Estimated by a model fitted to DFT

ML-r2SCAN run on zinc blende ZnS, vacancy-assisted diffusion of substitutional As on S sites, 1- charge state finished: migration barrier = 2.68 eV
ML-predicted r2SCAN run on ordered zinc blende In0.5Ga0.5As, diffusion of interstitial Ru, 2+ charge state finished: migration barrier = 0.86 eV
ML-estimated HSE06 run on zircon-type HfSiO4, diffusion of interstitial Mo, 1+ charge state finished: migration barrier = 0.93 eV
estimated r2SCAN run on NiSi (space group Pnma), P migration by the vacancy mechanism, orthorhombic, on Ni's site, paired with a vacancy of Ni finished: migration barrier = 2.13 eV
surrogate r2SCAN run on GaSb, vacancy-assisted diffusion of substitutional Sc on Ga sites, 1+ charge state finished: migration barrier = 1.76 eV
estimated r2SCAN run on rutile SnO2, vacancy-assisted diffusion of substitutional Be on Sn sites, 6- charge state finished: migration barrier = 1.8 eV
ML-r2SCAN run on ZrO2 (space group P42/nmc), Sn migration by the vacancy mechanism, tetragonal, on Zr's site, paired with a vacancy of Zr, charge -4 finished: migration barrier = 2.94 eV
surrogate r2SCAN run on rock salt TiC, vacancy-assisted diffusion of substitutional W on C sites finished: migration barrier = 4.32 eV
ML-predicted r2SCAN run on Y2O3 (space group Ia-3), N migration by the interstitial mechanism, bixbyite, charge -1 finished: migration barrier = 1.6 eV
ML-estimated r2SCAN run on InP, diffusion of interstitial I, 1+ charge state finished: migration barrier = 1.1 eV
estimated r2SCAN run on rhombohedral AlLaO3, diffusion of interstitial Pd, 4+ charge state finished: migration barrier = 2.18 eV